Surrogate-model predictions

## beta-Ga2O3 in C2/m, interstitial Ga beside an O vacancy
estimated HSE06 results
remark: shallow levels aren't counted
transition level below conduction band (+3/+1): 0.62 eV

## monoclinic ZrO2, Cu at a site normally held by Zr directly beside interstitial H
ML-estimated HSE06 results
binding energy at E_F = the conduction band's bottom: -0.1 eV

## monoclinic HfO2 in P21/c, first-neighbour pair formed by substitutional Be on the Hf site and substitutional La on the Hf site
ML-HSE06 results
binding energy of the -1 complex: 1.64 eV

## 3C-SiC in F-43m, Zn_Si substitutional defect immediately neighbouring the Ga_Si substitutional defect
surrogate HSE06 results
remark: shallow levels aren't counted
-1/-2 thermodynamic level (from VBM): 0.91 eV

## C in Fd-3m, first-neighbour pair formed by the S_C substitutional defect and Ti on the C sublattice
ML-predicted HSE06 results
complex binding energy, S_C(+1) + Ti_C(0) → S_C–Ti_C(+1): 0.97 eV

## GaN in P63mc, diffusing Zr interstitials in charge state +2, wurtzite
estimated r2SCAN results
kinetic barrier to long-range diffusion: 1.73 eV

## bixbyite Sc2O3, one Cl atom in place of a host O atom in the first coordination shell of the Ag-on-Sc substitution
ML-predicted HSE06 results
fixed-charge binding energy for Ag_Sc(-2) + Cl_O(0) → Ag_Sc–Cl_O(-2): 1.17 eV

## α-Al2O3, single Y atom replacing Al directly beside Li occupying one Al site
estimated HSE06 results
energy lowering upon pairing, Li_Al(+1) + Y_Al(0) → Li_Al–Y_Al(+1): 0.77 eV

## wurtzite AlN, Fe on Al's site next to interstitial K
ML-predicted HSE06 results
remark: shallow levels aren't counted
+1/0 level, VBM-referenced: 2.57 eV

## α-quartz SiO2 in P3221, complex of a Lu_Si substitution and a Mg_Si substitution
ML-predicted HSE06 results
remark: shallow levels aren't counted
CBM-referenced depth of ε(+1/0): 7.02 eV

## HfZrO4 in Pc, Ga on Hf's site next to Mn on Zr's site, an ordered alloy
ML-estimated HSE06 results
remark: shallow levels aren't counted
location of ε(-2/-3) above the valence band edge: 2.97 eV

## zinc-blende InP, Be on In's site next to interstitial Cu
ML-predicted HSE06 results
binding energy (positive if they attract) (between neutral defects): 1.9 eV